Surrogate-model predictions for known or invented materials (not first-principles results):

[ML-r2SCAN meta-GGA] KCs₃P₄H₄N₄O₈ (space group F222, no. 22), H/P site exchange, charge: 0: close anti-site pair energy = 4.26 eV
[ML-r2SCAN+rVV10] Tb₂CaS₄ (space group I4̄2d, no. 122), S/Ca site exchange, charge: 0: close anti-site pair energy = 5.45 eV
[ML-r2SCAN+rVV10] Se₁₇H₁₅MgNbO₆ (space group C2/c, no. 15), Nb/O site exchange, charge: 0: close anti-site pair energy = 5.50 eV
[ML-r2SCAN meta-GGA] CaAs₂O₆ (space group Pbcn, no. 60), Ca/As site exchange, charge: 0: close anti-site pair energy = 5.46 eV
[ML-r2SCAN+rVV10] ScPO₄ (space group P2₁/m, no. 11), P/Sc site exchange, charge: 0: close anti-site pair energy = 4.88 eV
[ML-r2SCAN+rVV10] Al₃InP₄ (space group P4̄3m, no. 215), Al/In site exchange, charge: 0: close anti-site pair energy = -0.10 eV
[ML-r2SCAN meta-GGA] Ca₇YTi₈ (space group Fm3̄m, no. 225), Y/Ca site exchange, charge: 0: close anti-site pair energy = -0.04 eV
[ML-r2SCAN meta-GGA] AgCdP (space group P6̄2m, no. 189), Ag/Cd site exchange, charge: 0: close anti-site pair energy = 0.38 eV
[ML-r2SCAN+U] Ga3IrO6 (space group P21/m), Ga and Ir on each other's sites, charge: 0: close anti-site pair energy = 0.11 eV
[ML-r2SCAN meta-GGA] Ir2GeSi (space group P21/m), Ge and Si on each other's sites, charge: 0: close anti-site pair energy = 0.05 eV
[ML-r2SCAN meta-GGA] AlFe₄V₃ (space group Pmmm, no. 47), Al/Fe site exchange, charge: 0: close anti-site pair energy = 0.09 eV
[ML-r2SCAN meta-GGA] In₄TiMg₃ (space group F4₁32, no. 210), In/Ti site exchange, charge: 0: close anti-site pair energy = 1.01 eV
[ML-r2SCAN meta-GGA] YZn₄O₆ (space group R3̄c, no. 167), Y/Zn site exchange, charge: 0: close anti-site pair energy = 0.90 eV
[ML-r2SCAN meta-GGA] CrMg₃N₃ (space group Cmcm, no. 63), Cr/N site exchange, charge: 0: close anti-site pair energy = 6.77 eV
[ML-r2SCAN meta-GGA] cubic Laves phase Be₂Ta, Be/Ta site exchange, charge: 0: close anti-site pair energy = 2.60 eV
[ML-r2SCAN meta-GGA] SnCo₁₆GeS₁₆ (space group Ima2, no. 46), Co/Ge site exchange, charge: 0: close anti-site pair energy = 1.57 eV